Estimates for ideal, clean interfaces

Crystal & Theory & Remark & Work of separation [J/m²] \\
\hline
hexagonal Ti₂GaC(0001) on top of orthorhombic Sr₂Si(001) & ML-predicted r2SCAN+rVV10 & this method failed a lab check: work of separation & 1.93 \\